Values estimated by a neural network for known or invented materials.

V₃Ag₅ (R-3m) was studied in ML-r2SCAN, where its K_0 equals 109 GPa.

the KTaO₃/Ba₀.₅Ca₀.₅Zr₀.₂₅Hf₀.₇₅O₃ interface on K₀.₅Ag₀.₅Ta₀.₂₅Sb₀.₇₅O₃(001) was studied in an ML model of a dielectric-dependent hybrid + spin-orbit coupling (remark: this method failed a lab check), where its valence band offset E_v(KTaO₃) − E_v(Ba₀.₅Ca₀.₅Zr₀.₂₅Hf₀.₇₅O₃) equals 0.14 eV.